{"compound": "NbBiTe2O6F2", "space_group": "P21/m", "system": "(100) surface, from the bulk band edges", "method": "ML-hybrid DFT (HSE06)", "E_vac − E_CBM [eV]": 3.73}
{"compound": "AlIn₂N₃(116) surface", "space_group": "I-4m2", "system": "from the bulk band edges", "method": "ML-DFT (r2SCAN)", "E_vac − E_CBM [eV]": 4.44}
{"compound": "BBi5O12", "space_group": "R-3m", "system": "(0001) surface, from the bulk band edges", "method": "ML-hybrid DFT (HSE06)", "E_vac − E_CBM [eV]": 4.60}
{"compound": "NbK₃O₄(010) surface", "space_group": "P2/c", "system": "from the bulk band edges", "method": "ML-DFT (r2SCAN)", "E_vac − E_CBM [eV]": -0.51}
{"compound": "CdSiAsP(011) surface", "space_group": "I2₁2₁2₁", "system": "from the bulk band edges", "method": "ML-r2SCAN+rVV10", "E_vac − E_CBM [eV]": 3.52}
{"compound": "ZrHgO₃(10-17) surface", "space_group": "R3", "system": "from the bulk band edges", "method": "ML-DFT (r2SCAN)", "E_vac − E_CBM [eV]": 4.52}
{"compound": "NiCa₂N₂(101) surface", "space_group": "I4/mmm", "system": "from the bulk band edges", "method": "ML-DFT (r2SCAN)", "E_vac − E_CBM [eV]": 1.30}
{"compound": "La4MgCd3O16", "space_group": "P4", "system": "(001) surface, from the bulk band edges", "method": "ML-hybrid DFT (HSE06)", "E_vac − E_CBM [eV]": 2.46}
{"compound": "Cu₃V₆Nb₈O₃₈(100) surface", "space_group": "Cmce", "system": "from the bulk band edges", "method": "ML-DFT (r2SCAN)", "E_vac − E_CBM [eV]": 6.20}
{"compound": "Ca₄As₂O(103) surface", "space_group": "I4/mmm", "system": "from the bulk band edges", "method": "ML-hybrid DFT (HSE06)", "E_vac − E_CBM [eV]": 0.44}
{"compound": "Al₄ZnO₇(100) surface", "space_group": "C2/c", "system": "from the bulk band edges", "method": "ML-DFT (r2SCAN)", "E_vac − E_CBM [eV]": 3.11}
{"compound": "ZnBeSr₃B₆S₁₄(100) surface", "space_group": "P1", "system": "from the bulk band edges", "method": "ML-hybrid DFT (HSE06)", "E_vac − E_CBM [eV]": 2.73}
{"compound": "SrPb4SeS4", "space_group": "I4/m", "system": "(101) surface, from the bulk band edges", "method": "ML-r2SCAN+rVV10", "E_vac − E_CBM [eV]": 3.28}
{"compound": "La₂ZnS₄(011) surface", "space_group": "P2₁/c", "system": "from the bulk band edges", "method": "ML-DFT (r2SCAN)", "E_vac − E_CBM [eV]": 3.23}
{"compound": "TlK₃P₂(101) surface", "space_group": "P-1", "system": "from the bulk band edges", "method": "ML-hybrid DFT (HSE06)", "E_vac − E_CBM [eV]": 1.56}
{"compound": "MgHo2O4", "space_group": "Pnma", "system": "(100) surface, from the bulk band edges", "method": "ML-hybrid DFT (HSE06)", "remark": "4f levels left out", "E_vac − E_CBM [eV]": 0.64}